Estimates from a network trained on simulations for real and hypothetical materials

ML-HSEsol gives Ce1 K2 S6 Sc2 in C2/m, #12 an estimated band gap E$_g$ of 2.4 eV. ML-HSE06 hybrid DFT gives In1 La1 S4 Sr1 in Pmc2$_1$, #26 an estimated band gap E$_g$ of 2.4 eV. ML-HSE06 hybrid DFT gives Bi3 La1 O4 S2 in P6$_3$/mmc, #194 an estimated band gap E$_g$ of 1.9 eV. ML-HSE06 hybrid DFT predicts that H2 Na1 P1 Se2 in C2/m, #12 has an estimated band gap E$_g$ of 2.9 eV. ML-HSE06 hybrid DFT predicts that Li3 Mg5 Pb1 Sb3 in R3m, #160 has an estimated band gap E$_g$ of 0.8 eV. ML-evGW0 gives MgNb6O16 in P1 an estimated band gap E$_g$ of 4.3 eV. ML-HSE06 hybrid DFT gives CH$_4$O$_7$P$_2$Pu in P$\bar{1}$, #2 an estimated band gap E$_g$ of 3.3 eV. ML-HSEsol gives Cd7 Ga16 Pb1 Se16 Te16 in C2, #5 an estimated band gap E$_g$ of 1.6 eV.